Calculated results with some random noise added

According to approximate r2SCAN, C in interstitial configuration in charge state +4 in rutile GeO2 has a migration barrier (along [0 0 1]) of 1.01 eV. At the approximate r2SCAN level, migration of interstitial sulfur in LaAlO3 (space group R-3c) (rhombohedral, charge +2) shows a diffusion barrier (along [1 2 -1]) of 1.25 eV. At the approximate HSE06 level, Te-site Se with an adjacent Te vacancy in the 0 charge state in zinc-blende ZnTe shows an activation energy for migration (in all three dimensions) of 2.25 eV. At the approximate HSE06 level, interstitial He diffusion in LiTaO3 (space group R3c) (rhombohedral, charge 0) shows a migration barrier (in all three dimensions) of 1.12 eV. According to approximate HSE06, Y_Al + V_Al complex in charge state -3 in Al2O3 (space group C2/m) (θ-phase) has a migration barrier (along [0 1 0]) of 2.9 eV. At the approximate r2SCAN level, Mg on La moving with a neighbouring V_La in the -4 charge state in La2O3 (hexagonal) (remark: The guest and the vacancy have formal charges of one sign, so they may repel, and be kept together only by the definition) shows a migration barrier (within the (0 0 1) plane) of 1.43 eV. According to approximate r2SCAN, the +2 state of Zn on interstitial sites in GaAs (space group F-43m) (zinc-blende) has a kinetic barrier to long-range diffusion (in all three dimensions) of 0.01 eV. At the approximate HSE06 level, the F_N-V_N pair in the +3 charge state in Si2N2O (orthorhombic) (remark: r2SCAN's barrier changed by -0.31 eV from the smaller supercell to the larger, so it may not be converged in the cell's size; The guest and the vacancy have formal charges of one sign, so they may repel, and be kept together only by the definition; At the highest saddle the closed shell isn't the lowest electronic state) shows a migration energy (along [0 1 0]) of 4.5 eV. At the approximate r2SCAN level, diffusing Na interstitials, q = +1 in YF3 (orthorhombic) shows a rate-limiting migration barrier (along [0 1 0]) of 0.73 eV. At the approximate r2SCAN level, interstitially diffusing K [+1] in Ge (diamond-cubic) shows a migration barrier (in all three dimensions) of 1.53 eV. At the approximate r2SCAN level, Fe on interstitial sites in charge state 0 in ZrO2 (space group P21/c) (monoclinic, unpaired electrons: 2) shows a long-range migration barrier (within the (1 0 0) plane) of 2.1 eV. According to approximate r2SCAN, the -1 state of the interstitial Au atom in ZrSiO4 (space group I41/amd) (zircon-type) has a migration energy (along [0 0 1]) of 0.2 eV. According to approximate HSE06, interstitial In atoms in the +3 charge state in HfO2 (space group Pca21) (polar orthorhombic) (remark: r2SCAN's barrier changed by +0.53 eV from the smaller supercell to the larger, so it may not be converged in the cell's size) has a rate-limiting migration barrier (along [0 0 1]) of 2.62 eV. According to approximate r2SCAN, Br in interstitial configuration in charge state -1 in MoS2 (space group P63/mmc) (bulk 2H) (remark: r2SCAN's barrier changed by -0.31 eV from the smaller supercell to the larger, so it may not be converged in the cell's size) has a migration energy (within the (0 0 1) plane) of 1.21 eV. According to approximate r2SCAN, F on N moving with a neighbouring V_N in the +3 charge state in wurtzite GaN (remark: The guest and the vacancy have formal charges of one sign, so they may repel, and be kept together only by the definition) has a migration enthalpy (within the (0 0 1) plane) of 3.36 eV. At the approximate HSE06 level, Pt_int, q = 0 in CdTe (space group F-43m) (zinc-blende) shows a rate-limiting migration barrier (in all three dimensions) of 0.37 eV. At the approximate r2SCAN level, interstitial Hf diffusion in AlN (space group P63mc) (wurtzite, charge +4) (remark: In r2SCAN a form with the displaced host atom further from the guest, or the host further rearranged, lies up to 0.6 eV below the lowest compact form) shows an energy barrier for diffusion (excluding formation) (within the (0 0 1) plane) of 1.84 eV. At the approximate HSE06 level, Ga_int with charge +3 in zinc-blende ZnSe shows a kinetic barrier to long-range diffusion (in all three dimensions) of 2.09 eV. At the approximate r2SCAN level, He_int, q = 0 in AlAs (space group F-43m) (zinc-blende) shows an energy barrier for diffusion (excluding formation) (in all three dimensions) of 0.8 eV. According to approximate r2SCAN, In_Co + V_Co complex in CoSi2 (fluorite-type) has a migration energy (in all three dimensions) of 2.74 eV. At the approximate r2SCAN level, Pt interstitial, q = +2 in SiO2 (α-quartz) shows a hopping barrier for long-range diffusion (along [0 0 1]) of 0.67 eV. At the approximate r2SCAN level, Cr on Ti moving with a neighbouring V_Ti in C54 TiSi2 shows an activation energy for migration (along [0 1 1]) of 3.64 eV. At the approximate HSE06 level, the +1 state of H_int in C (space group Fd-3m) (diamond-cubic) shows an energy barrier for diffusion (excluding formation) (in all three dimensions) of 0.1 eV. According to approximate r2SCAN, the interstitial Hf atom in the +4 charge state in MgO (space group Fm-3m) (rock-salt) (remark: 1 of the search's elastic bands or relaxations gave no result, which could hide a lower path; r2SCAN's barrier changed by +1.18 eV from the smaller supercell to the larger, so it may not be converged in the cell's size; In r2SCAN another form that isn't compact lies up to 0.4 eV below the one that the barrier counts from) has a migration barrier (in all three dimensions) of 3.78 eV.